Estimates from a network trained on simulations for known or invented materials (not calculations)

ML-r2SCAN+rVV10 run on amorphous 69GeO2–31TiO2 (mol%) (remark: a learned potential made the glass) finished: elastic modulus = 55 GPa
ML-DFT (r2SCAN) run on V9Hg2B16 (space group Immm), neutral Hg vacancy, Hg-rich finished: defect formation energy = -0.04 eV
an ML model of the study of adsorption in HSE06 (starting from r2SCAN+rVV10's structures) run on InP (indium(III) phosphide) (space group P4/nmm, tetragonal), (102) facet finished: ΔE_ads(CO) at the HSE06 level = -0.23 eV
ML-DFT (r2SCAN) run on MnSm2LiSi3HO11 (space group P2_12_12_1, orthorhombic) finished: high-frequency relative permittivity = 3.27
ML-r2SCAN+D4 run on Ta2ZrTe6 (space group C2/m, monoclinic), (20-1) facet finished: vacuum work function = 4.77 eV
ML-r2SCAN on a learned potential's paths run on CuScSe2 (space group P3m1), Cu migration by the interstitial mechanism, charge: 1, path: the easiest finished: migration energy barrier = 0.26 eV
ML-r2SCAN+rVV10 run on HfAuBiTe4 (space group Cc, monoclinic) finished: bulk modulus B = 32.9 GPa
ML-r2SCAN+rVV10 run on Au2RhPtBi6Ba9 (space group P2_1/m, monoclinic) finished: enthalpy of formation = -0.94 eV atom⁻¹
ML-DFT (PBEsol) run on RhMo3 (space group Pm-3n, cubic), (110) facet finished: surface energy σ = 3.16 J m⁻²
ML-DFT (r2SCAN) run on ZnGaON (space group Pmc21) finished: total (electronic + ionic) dielectric constant = 9.9
ML-DFT (r2SCAN) run on RhN2 (rhodium pernitride) (space group Immm, orthorhombic), (110) facet finished: vacuum work function = 4.36 eV
ML-DFT (r2SCAN) run on GaRaH5 (space group Cmmm, orthorhombic) (remark: without LO-TO splitting) finished: highest-frequency Γ mode without LO–TO splitting = 1845 cm^-1
ML-DFT (r2SCAN) run on PtPd2RhZn2 (space group Pmc2_1, orthorhombic) finished: plasma energy = 3.86 eV
ML-r2SCAN+U run on BiTiO3 (space group P4mm) finished: plasma energy = 2.64 eV
ML-DFT (r2SCAN) run on ordered Hf0.5Zr0.5CuGa (space group P-6m2, hexagonal), (0001) facet finished: surface energy σ = 1.89 J m⁻²
ML-r2SCAN+rVV10 run on SrBi2Ta2O9 (100) covered by W2C (111), fit 2 (remark: this method failed a lab check) finished: ideal work of separation = 3.07 J m⁻²
ML-r2SCAN+rVV10 run on Cd2AsI (space group P3m1) finished: predicted energy band gap = 0.97 eV
ML-DFT (r2SCAN) run on BaMn2V3 (space group P-3m1, trigonal), (10-12) facet finished: vacuum work function = 2.86 eV
ML-HSE06 + spin-orbit coupling run on In0.5625Ga0.4375P/Al0.0625Ga0.9375As heterostructure on a (001) AlAs substrate (remark: this method failed a lab check) finished: CBO (Al0.0625Ga0.9375As − In0.5625Ga0.4375P) = -0.09 eV
ML-r2SCAN+rVV10 with HSE06 band edges run on Ga (010) contact to ML arsenene (remark: this method failed a lab check) finished: electron Schottky barrier = 0.72 eV
ML-DFT (r2SCAN) run on Zn2ZrS4 (space group C2/m), neutral S vacancy, S-rich finished: defect formation energy = 2.91 eV
ML-r2SCAN+rVV10 run on ordered GaSb0.25As0.75 (space group P-43m, cubic) finished: average linear thermal expansion coefficient at 300 K = 6.4 ppm/K
ML-r2SCAN+rVV10 with HSE06 band edges run on monolayer Sb2Te3 on NbSe2 (remark: this method failed a lab check) finished: electron Schottky barrier = 0.55 eV
ML-r2SCAN with HSE06 band edges run on Mo4La3O16F (space group P-1, triclinic), Mg substituting for La (remark: further charges may be stable) finished: acceptor ionization energy (0/−1) = 1.37 eV
ML-r2SCAN with HSE06 band edges run on Ga2SrSi2O8 feldspar, Al substituting for Si (remark: further charges may be stable) finished: transition level ε(+1/0) measured from the VBM = 0.56 eV
ML-r2SCAN+rVV10 run on Zr3PtS8 (space group R-3m, rhombohedral) (remark: without LO-TO splitting) finished: highest-frequency Γ mode without LO–TO splitting = 349 cm^-1
ML-r2SCAN with HSE06 band edges run on Ti3Pd5 on 3C-SiC(001) (remark: this method failed a lab check) finished: electron Schottky barrier = 0.52 eV
ML-r2SCAN+rVV10 with HSE06 band edges run on LaInZnS4 (space group P21), Zn vacancy, in the growth that favours it most (remark: further charges may be stable) finished: formation energy with the Fermi level at midgap = 1.03 eV
ML-DFT (r2SCAN) run on fcc vanadium, isolated Sr solute atom finished: impurity solution energy relative to its pure element = 4.72 eV
ML-RPBE run on Pb2IrLa5 (space group Pbam, orthorhombic), (211) facet finished: RPBE ΔE_ads(*O) = -3.05 eV
ML-r2SCAN+rVV10 with HSE06 band edges run on YSe (100)/Bi2MoO6 (100) stack (remark: this method failed a lab check) finished: electron Schottky barrier = 0.12 eV
ML-HSE06 + spin-orbit coupling run on InAs0.9375P0.0625/GaAs0.8125Sb0.1875 heterostructure on a (001) Ge substrate (remark: this method failed a lab check) finished: CBO (GaAs0.8125Sb0.1875 − InAs0.9375P0.0625) = 0.53 eV